Calculated results with some random noise added

approximate HSE06 run on ferroelectric orthorhombic HfO2, nearest-neighbour pair of Sc at a site normally held by Hf and a single La atom replacing Hf (remark: the host may rearrange around La_Hf–Sc_Hf(0)) finished: 0/-2 level, VBM-referenced = 1.21 eV
approximate HSE06 run on alpha-quartz SiO2, Mg_Si-H_i complex (remark: the host may rearrange around Mg_Si–H_i(+1)) finished: +1/0 ionization level above the VBM = 1.69 eV
approximate HSE06 run on β-Si3N4, complex of oxygen in place of one nitrogen atom and a phosphorus atom occupying a silicon site (remark: some electrons of O_N–P_Si(-4) may be the host's own; O_N–P_Si(-4) may not be converged) finished: -2/-4 level relative to the VBM = 5 eV